# Neural-network predictions for possibly hypothetical materials (not first-principles results)

ML-r2SCAN+rVV10 run on Se0.7In0.22Ga0.08 glass (remark: a learned potential made the glass) finished: density = 5.1 g/cm^3
ML-r²SCAN run on Gd3O7Sb (space group Cmcm) finished: electron effective mass = 0.6 m₀
ML-RPBE run on (10-14) NiSe2W surface (space group P63/mmc) finished: energy of nitrogen adsorption with the revised Perdew–Burke–Ernzerhof (RPBE) functional = 0.6 eV
ML-r²SCAN run on CdSe (space group R3m) finished: ε(0) = 10
ML-r2SCAN with HSE06 band edges run on LaB6/β-Ga2O3(001) contact (remark: this method failed a lab check) finished: electron injection barrier = 0.0 eV
ML-r2SCAN+rVV10 with HSE06 band edges run on V2MoO8(010) (Cmm2)/GaN(11-20) (P63mc) interface finished: valence-band edge of the film above that of the substrate = -0.7 eV
ML-r2SCAN+rVV10 run on silicon zirconium aluminum oxynitride glass (Si0.84Zr0.12Al0.04O1.44N0.36) (remark: a learned potential made the glass) finished: formation energy relative to the pure elements = -2.6 eV per atom
ML-r2SCAN+rVV10 with HSE06 band edges run on I4/mcm Mo5Ge3(110) on Fm-3m MgO(100) (remark: this method failed a lab check) finished: electron injection barrier = 3.2 eV
ML-r²SCAN run on SrZn2Ga3 (space group P6/mmm), neutral Sr vacancy, Sr-rich finished: formation energy E_f = 2.4 eV
ML-RPBE run on (10-12) Ca7Fe3Rb2Ru3 surface (space group P321) finished: energy of adsorption of CO (GGA-RPBE) = -1.3 eV
ML-r²SCAN run on pyrochlore In2Mn2O7, Mn–In exchange defect, charge: 0 finished: defect formation energy E_form of a closely spaced antisite pair = 3.0 eV
ML-r²SCAN run on AlTc/amorphous ZrO2, with 4.5 interfacial O atoms per nm² (remark: a learned potential made the glass) finished: unrelaxed work of separation = 3.4 J/m²
ML-r²SCAN run on Fe2Ga2Os3Tl3 (space group P-1) finished: intrinsic resistivity at 300 K = 117 micro-ohm cm
ML-r2SCAN+rVV10 run on amorphous N56Ge31Cr13 at 2.584 g/cm³ (remark: a learned potential made the glass) finished: Young's modulus = 163 GPa
ML-HSE run on CsDySe2 (space group R-3m) (remark: 4f levels left out) finished: predicted band-gap energy = 2.6 eV
ML-r2SCAN on a learned potential's paths run on Co2V2O7 (space group Fdd2), Co migration by the vacancy mechanism, charge: 2, path: the easiest finished: E_mig = 0.9 eV